# ML estimates for materials that may not exist (not first-principles results)

We ran ML-r2SCAN+rVV10 on a NaMgF3(001) [Pnma]/PdS2(001) [Pbca] stack (remark: this method failed a lab check) and found that its work of separation is 0.33 J m-2.

When a TiO2(112) [I41/amd]/Zr(10-11) [P63/mmc] stack, coincidence cell 2 is calculated with ML-r2SCAN+rVV10 (remark: this method failed a lab check), the work of separation is 3.10 J m-2.

We ran ML-r2SCAN+rVV10 on a LiC(101) [Immm]/GaP(110) [F-43m] stack, coincidence cell 3 (remark: this method failed a lab check) and found that its work of separation is 0.60 J m-2.

When a NbAs(001) [I41md]/SrHCl(001) [P4/nmm] stack is calculated with ML-r2SCAN+rVV10 (remark: this method failed a lab check), the work of separation is 0.83 J m-2.

When a Ba2SnO4(001) [I4/mmm]/SrS2(112) [I4/mcm] stack is calculated with ML-r2SCAN+rVV10 (remark: this method failed a lab check), the work of separation is 0.67 J m-2.

We ran ML-r2SCAN+rVV10 on a MgSe(100) [Fm-3m]/BN(110) [F-43m] stack (remark: this method failed a lab check) and found that its work of separation is 0.37 J m-2.

When a SrBi2O4(100) [C2/m]/IrO2(100) [P42/mnm] stack is calculated with ML-r2SCAN+rVV10 (remark: this method failed a lab check), the work of separation is 1.01 J m-2.

We ran ML-r2SCAN+rVV10 on R-3m TlBiTe2(0001) on Pnnm InS(010) (remark: this method failed a lab check) and found that its work of separation is 0.28 J m-2.

We ran ML-r2SCAN+rVV10 on a LaGa2(10-12) [P6/mmm]/Ca4Sb2O(001) [I4/mmm] stack (remark: this method failed a lab check) and found that its work of separation is 1.09 J m-2.

When a ZnS(110) [F-43m]/TiN(100) [Fm-3m] stack is calculated with ML-r2SCAN+rVV10 (remark: this method failed a lab check), the work of separation is 0.67 J m-2.

We ran ML-r2SCAN+rVV10 on an IrO2(100) [P42/mnm]/Ga2O3(0001) [R-3c] stack (remark: this method failed a lab check) and found that its work of separation is 1.09 J m-2.

When a Pb(110) [Fm-3m]/Ir2P(110) [Fm-3m] stack is calculated with ML-r2SCAN+rVV10 (remark: this method failed a lab check), the work of separation is 2.18 J m-2.

We ran ML-r2SCAN+rVV10 on a TiTc(100) [Pm-3m]/PtP2(100) [Pa-3] stack (remark: this method failed a lab check) and found that its work of separation is 4.50 J m-2.

We ran ML-r2SCAN+rVV10 on I41/a SrWO4(001) on P3221 SiO2(10-11), fit 2 (remark: this method failed a lab check) and found that its work of separation is 2.15 J m-2.

When Fm-3m NaI(100) on P-6m2 WN(0001) is calculated with ML-r2SCAN+rVV10 (remark: this method failed a lab check), the work of separation is 1.04 J m-2.

When a KCl(100) [Fm-3m]/LaCuOS(102) [P4/nmm] stack is calculated with ML-r2SCAN+rVV10 (remark: this method failed a lab check), the work of separation is 0.51 J m-2.

When a SrGa2Te4(010) [Cccm]/PtF4(100) [Fdd2] stack is calculated with ML-r2SCAN+rVV10 (remark: this method failed a lab check), the work of separation is 1.51 J m-2.

We ran ML-r2SCAN+rVV10 on a SrHg(100) [Pm-3m]/MgO(0001)A [P63mc] stack (remark: this method failed a lab check) and found that its work of separation is 1.56 J m-2.

We ran ML-r2SCAN+rVV10 on an Y2BiO2(103) [I4/mmm]/RuSb2(110) [Pnnm] stack (remark: this method failed a lab check) and found that its work of separation is 0.84 J m-2.

When a PbF2(111) [Fm-3m]/TaRu(101) [P4/mmm] stack is calculated with ML-r2SCAN+rVV10 (remark: this method failed a lab check), the work of separation is 1.90 J m-2.

We ran ML-r2SCAN+rVV10 on Fm-3m MgS(100) on Pnnm In4Te3(010) (remark: this method failed a lab check) and found that its work of separation is 0.19 J m-2.

When a Be(0001) [P63/mmc]/PbSe(100) [Fm-3m] stack is calculated with ML-r2SCAN+rVV10 (remark: this method failed a lab check), the work of separation is 0.67 J m-2.

When Pn-3m Cu2O(110) on R-3m RbHoS2(0001) is calculated with ML-r2SCAN+rVV10 (remark: this method failed a lab check), the work of separation is 0.76 J m-2.

We ran ML-r2SCAN+rVV10 on a Na(111) [Im-3m]/LiH(100) [Fm-3m] stack, coincidence cell 2 (remark: this method failed a lab check) and found that its work of separation is 0.18 J m-2.